Estimates, from a fitted model

ML-estimated band gap [electron volts]:
SrLaAl3O7 (strontium lanthanum aluminum oxide) = 6.06
In8S1.2Te13.8 = 0.97
AlIn0.98Ga0.02P2 (aluminum indium gallium phosphide) (F-43m) = 2.37
Al0.9Ga0.1N = 5.67
CuH6O8PbSe = 2.93
K3LaCl6 (potassium lanthanum chloride) = 6.43
CsYZnS3 = 3.32
CrInO5Si = 3.37
MgTiSe3 = 0.69
SrGeAs2 = 0.99
Si0.95C0.05O2 = 8.53
C2/m CrBr2.4Cl0.6 = 1.73
GdI2.8Cl0.2O9 = 4.48
Tl2CrGaTe4 (thallium chromium gallium telluride) = 0.58
Cu2MgO2S2Sr2 = 2.85
MgIn2Te0.08S3.92 = 2.64